Surrogate-model predictions

film of bcc Li(111) on orthorhombic FeP2(010) by surrogate r²SCAN+rVV10 (remark: this method failed a lab check: work of separation) => work of separation 2.26 J/m²